A (201)-oriented surface of Gd2Co9Ga (space group Cmmm, orthorhombic) was studied in ML-r2SCAN, where its E_surf equals 1.87 J m-2. Within ML-PBEsol, a (210)-oriented surface of LiMgPdBi (space group F-43m, cubic) is found to have an E_surf of 0.64 J m-2. A (03-2)-oriented surface of Mg3Rh2Sn2 (space group P1, triclinic) was studied in ML-r2SCAN, where its E_surf equals 1.03 J m-2. Within ML-r2SCAN, a (114)-oriented surface of K2NiF4-type K2ZnF4 is found to have an E_surf of 0.41 J m-2. A (105)-oriented surface of Ag2Au (space group I4/mmm, tetragonal) was studied in ML-r2SCAN, where its E_surf equals 0.96 J m-2. A (11-24)-oriented surface of InSeF (space group P6_3/mmc, hexagonal) was studied in ML-r2SCAN, where its E_surf equals 0.31 J m-2. A (021)-oriented surface of Sr3Rh8B6 (space group Fmmm, orthorhombic) was studied in ML-r2SCAN, where its E_surf equals 1.72 J m-2. A (211)-oriented surface of Be6Ga2Se9 (space group P-4n2, tetragonal) was studied in ML-r2SCAN, where its E_surf equals 0.58 J m-2.